Ga₃Ni [Pmmm] by ML-r2SCAN => ρ(300 K) 17 micro-ohm cm
Sn₂CuZr [P4/nmm] by ML-PBEsol+SOC => ρ(300 K) 30 micro-ohm cm
ordered Zn₀.₂Mg₀.₈ [R3̄m] by ML-r2SCAN => ρ(300 K) 6 micro-ohm cm
Sc₄GeSe₃ [P4/mmm] by ML-r2SCAN => ρ(300 K) 29 micro-ohm cm
TiCuO₂ [C2/m] by ML-PBEsol => ρ(300 K) 34 micro-ohm cm
Hf₂LaAs₃ [Imm2] by ML-PBEsol+SOC => ρ(300 K) 37 micro-ohm cm
SiAl [Fd3̄m] by ML-r2SCAN => ρ(300 K) 11 micro-ohm cm
Mg₃Dy [Pbca] by ML-r2SCAN => ρ(300 K) 28 micro-ohm cm